# Predictions of a model fitted to DFT (not calculations)

When the (001) surface of BeZnB4S8 [C2/m] (from the bulk band edges) is calculated with ML-hybrid DFT (HSE06), the ionization potential is 6.60 eV.

When CsSc2TaO6 [R-3, No. 148] is calculated with ML-hybrid DFT (HSE06), the electronic permittivity is 3.14.

We ran ML-DFT (r2SCAN) on Cu16RuMo7O32 [P1] and found that its electronic permittivity by r2SCAN is 6.53.

We ran ML-r2SCAN+rVV10 with HSE06 band edges on a film of Ag(111) on spinel-structured MgGa2O4(001) and found that its electron barrier is 1.55 eV.

When a film of Ba(110) on Sc-terminated aluminium diboride-structured ScB2(11−21) is calculated with ML-r2SCAN+rVV10 (remark: this method failed a lab check), the work of separation is 1.23 J/m².

When the (112) surface plane of Ta2Tc5Ge2 [I4/mmm, No. 139] is calculated with ML-DFT (r2SCAN), the work function is 4.31 eV.

When the RuAl(110)/1L-WSe2 contact is calculated with ML-r2SCAN+rVV10, the unrelaxed work of separation is 1.15 J/m².

When CdZn2Te3 [Imm2] is calculated with ML-DFT (r2SCAN), the electronic permittivity by r2SCAN is 7.69.

We ran ML-DFT (r2SCAN) on Hf2Np2AlInS8 [C2/m] and found that its predicted band gap is 0.44 eV.

When a cubic V3Sn(100)/monoclinic Y2Si2O7(110) Schottky contact is calculated with ML-r2SCAN+rVV10 with HSE06 band edges (remark: this method failed a lab check), the electron barrier is 1.74 eV.

When Si6Cr9O2S22 [P-1, No. 2] (at 300 K) is calculated with ML-DFT (r2SCAN), the isotopically pure lattice thermal conductivity is 6.1 W/(m K).

When vacancy-mediated O self-diffusion in barium stannate [R3m, No. 160] (ion charge: -2, path: the easiest) is calculated with ML-HSE06 on a learned potential's paths, the migration barrier is 0.74 eV.

We ran ML-hybrid DFT (HSE06) on S at the O position (SO) in Ga4GeO8 [C2/m, No. 12] (remark: further charges may be stable) and found that its transition level above valence band (+1/0) is 1.36 eV.

We ran ML-DFT (r2SCAN) on Hf2IrAl3 [P21/m] and found that its plasma frequency is 3.18 eV.

When Rb2Li16HfPb3O17 [Immm] is calculated with ML-hybrid DFT (HSE06), the electronic permittivity is 3.37.

When vacancy-mediated Ga self-diffusion in gallium phosphide [F-43m, No. 216] (ion charge: 3, path: the easiest) is calculated with ML-r2SCAN on a learned potential's paths, the migration barrier is 2.02 eV.

When Li8Mg4Si3SnTe16 [P2/c] is calculated with ML-DFT (r2SCAN), the mean lattice thermal conductivity with one isotope of each element at 300 K by the Boltzmann equation in r2SCAN is 0.70 W/(m K).

We ran ML-hybrid DFT (HSE06) on Ba4N2IBr [R-3m, No. 166] and found that its predicted band gap is 1.90 eV.

We ran ML-DFT (r2SCAN) on VPt2Zn [P4/mmm, No. 123] and found that its formation energy is -0.64 eV/atom.

We ran ML-r2SCAN+rVV10 on monolayer MoS2 on Sb(01-12) and found that its unrelaxed work of separation is 0.36 J/m².

When trirutile MgSb2O6(001) with a trigonal Si3N4(10-10) overlayer, coincidence cell 2 is calculated with ML-r2SCAN+rVV10 with HSE06 band edges, the valence offset (film less substrate) is 1.37 eV.

When CdIn2Cl6 [R3, No. 146] is calculated with ML-hybrid DFT (HSE06), the predicted band gap is 2.90 eV.

We ran ML-hybrid DFT (HSE06) on C16H23NO8 [P1, No. 1] and found that its electronic permittivity is 2.44.

We ran ML-r2SCAN+rVV10 on Al3AsN7O18F13 [P-1, No. 2] and found that its predicted band gap is 3.00 eV.

We ran ML-r2SCAN+rVV10 on the (10-14) surface plane of TiNb3C4 [R-3m, No. 166] and found that its work function is 3.78 eV.

We ran ML-r2SCAN+rVV10 with HSE06 band edges on a film of Ca(111) on bixbyite-structured Sc2O3(110) and found that its electron barrier is 1.06 eV.

When SrRhSb [P2_1/c, No. 14] is calculated with ML-hybrid DFT (HSE06), the predicted band gap is 0.00 eV.

When amorphous Mg47Zr33C15H5 at 2.474 g/cm³ is calculated with ML-r2SCAN+rVV10 (remark: a learned potential made the glass), the formation energy is 0.05 eV/atom.

When Ac3SbS6 [P2_1, No. 4] is calculated with ML-r2SCAN+rVV10, the predicted band gap is 1.89 eV.

When monolayer GaTe on NbS2 is calculated with ML-r2SCAN+rVV10 with HSE06 band edges (remark: this method failed a lab check), the electron barrier is 1.80 eV.

We ran ML-r2SCAN+rVV10 on amorphous Ni77La23 oxynitride with 21% N (remark: a learned potential made the glass) and found that its density is 6.09 g/cm³.

When lanthanum niobate [Cmc2_1, No. 36] (at 300 K) is calculated with ML-DFT (r2SCAN), the isotopically pure lattice thermal conductivity is 1.99 W/(m K).